## Hg5O4Br2 in Ibam
ML-DFT-r2SCAN results
bulk modulus: 54 GPa

## monoclinic RhCoGe₂ in P2₁/c
ML-DFT-r2SCAN results
bulk modulus: 162 GPa

## trigonal PdNa₂TeO₆ in P3̄1c
ML-DFT-r2SCAN results
bulk modulus: 81 GPa

## orthorhombic NiCuO₂ in Pmmm
ML-r2SCAN+U results
bulk modulus: 179 GPa

## orthorhombic Al₃IrZr₃ in Cmcm
ML-DFT-r2SCAN results
bulk modulus: 134 GPa

## Cs3CuTeS9 in Cmce
ML-DFT-r2SCAN results
bulk modulus: 13.3 GPa

## rhombohedral Tl₂SiF₆ in R3̄m
ML-DFT-r2SCAN results
bulk modulus: 25.6 GPa

## hexagonal ZnOs₃Zr₂ in P6₃/mmc
ML-DFT-r2SCAN results
bulk modulus: 226 GPa

## cubic Zr₂SiN₄ in Fd3̄m
ML-DFT-PBEsol results
bulk modulus: 238 GPa

## rhombohedral CuMg₂Se₃ in R3̄m
ML-DFT-r2SCAN results
bulk modulus: 65 GPa

## tetragonal BaSr₂P₆Ru₆ in I4/mmm
ML-DFT-r2SCAN results
bulk modulus: 91 GPa

## monoclinic Al₂₄VCr in C2/m
ML-DFT-r2SCAN results
bulk modulus: 95 GPa